Properties predicted by machine learning for real and hypothetical materials

ML-r2SCAN run on AuPdY in #63, (130) facet finished: E_surf = 1.06 J m-2
ML-r2SCAN+rVV10 run on La13EuSe10N2 in P-3m1 finished: ΔEf = -2.05 eV/atom
ML-r2SCAN run on Cs3Ge2O12Sc3W in #148, temperature: 300 finished: isotropic average of the lattice thermal conductivity tensor at 300 K without isotopic disorder (phonon Boltzmann equation, r2SCAN meta-GGA) = 3.14 W/(m K)
ML-r2SCAN run on MnCr4GaCuSe9 in P-1 (remark: without LO-TO splitting) finished: maximum zone-center phonon frequency (no LO-TO splitting) = 277 1/cm
ML-r2SCAN run on Lu2SrTe4 in #4 (remark: without LO-TO splitting) finished: maximum zone-center phonon frequency (no LO-TO splitting) = 162 1/cm
ML-r2SCAN+rVV10 with HSE06 band edges run on Fm-3m Pt(110) on Pnma BaH2(100) (remark: this method failed a lab check) finished: electron injection barrier = 1.90 eV
ML-r2SCAN+rVV10 run on At3RbSr in #63 finished: ΔEf = -1.64 eV/atom
ML-r2SCAN with hybrid band edges run on Mg0.6Hf0.4O1.4–GaN interface (remark: a learned potential made the glass; this method failed a lab check) finished: ΔEc (barrier for electrons) = 1.58 eV